Machine-learning estimates, not calculations

{"formula": "m-ZrO2", "case": "Na at a Zr site next to Sc in place of one Zr atom", "xc": "ML-estimated HSE06", "remark": "shallow levels aren't counted", "transition level above valence band (-1/-2) [eV]": 1.22}
{"formula": "zinc-blende GaAs", "case": "nearest-neighbour pair of a single Si atom replacing Ga and Re occupying one Ga site", "xc": "ML-HSE06", "remark": "shallow levels aren't counted", "transition level for +1/0 relative to the VBM [eV]": 0.99}
{"formula": "zinc-blende AlAs", "case": "Be_Al substitutional defect and Fe at a site normally held by Al side by side", "xc": "ML-predicted HSE06", "remark": "shallow levels aren't counted", "E(-1/-2) − E_VBM [eV]": 1.42}
{"formula": "hafnon, HfSiO4", "case": "Y_Hf substitution paired with substitutional zirconium on the hafnium sublattice", "xc": "surrogate HSE06", "remark": "shallow levels aren't counted", "transition level above valence band (0/-1) [eV]": 0.32}
{"formula": "crystalline InGaZnO4, with Ga and Zn ordered in rows", "case": "Mg on Ga's site next to N on O's site", "xc": "ML-estimated HSE06", "remark": "shallow levels aren't counted", "thermodynamic charge transition level (+4/+3) from the valence band [eV]": 0.66}
{"formula": "zinc-blende BAs", "case": "Be replacing a B atom next to Lu at a B site", "xc": "ML-estimated HSE06", "remark": "shallow levels aren't counted", "ε(0/-1) above the valence band maximum [eV]": 0.27}
{"formula": "wurtzite GaN", "sg": "P63mc", "case": "tin in place of one gallium atom next to a fluorine interstitial", "xc": "surrogate HSE06", "remark": "shallow levels aren't counted", "thermodynamic +2/0 level above the valence band [eV]": 0.12}
{"formula": "wurtzite ZnO", "case": "Ni-on-Zn substitution paired with S occupying one O site at nearest-neighbour distance", "xc": "estimated HSE06", "remark": "shallow levels aren't counted", "+2/+1 thermodynamic level (from VBM) [eV]": 0.22}